Approximate values from a learned model for real and hypothetical materials (not calculations).

Crystal & Symmetry & Method & Estimated minimum direct band gap [eV] \\
\hline
C10H10BrNS & P-1 & ML-r²SCAN+rVV10 & 3.1 \\
tetragonal Cl$_{5}$Rb$_{3}$Zn & I4/mcm, no. 140 & ML-r²SCAN+rVV10 & 5.0 \\
monoclinic AlGaN$_{4}$SiZn & Pc, no. 7 & ML-r²SCAN+rVV10 & 3.9 \\
tetragonal GaKTe$_{2}$ & I4/mcm, no. 140 & ML-r²SCAN+rVV10 & 1.4 \\
tetragonal Cl$_{4}$PdRbTl & I4mm, no. 107 & ML-r²SCAN+rVV10 & 1.5 \\
monoclinic C$_{12}$H$_{18}$BrNO$_{3}$ & P2$_{1}$, no. 4 & ML-HSE06 & 5.0 \\
hexagonal Ba$_{2}$F$_{9}$Ta & P$\bar{6}$2m, no. 189 & ML-HSE06 & 7.7 \\
orthorhombic Ag$_{2}$CoGeS$_{4}$ & Pmn2$_{1}$, no. 31 & ML-HSE06 & 2.3 \\
monoclinic B$_{2}$N$_{4}$O$_{13}$ & C2, no. 5 & ML-r²SCAN+U+rVV10 & 3.3 \\
rhombohedral Mg$_{4}$P$_{3}$Rb & R$\bar{3}$m, no. 166 & ML-HSE06 & 2.3 \\
rhombohedral AlNbO$_{3}$ & R$\bar{3}$, no. 148 & ML-HSE06 & 1.7 \\
trigonal BaO$_{6}$P$_{2}$ & P$\bar{3}$1m, no. 162 & ML-r²SCANh & 7.3 \\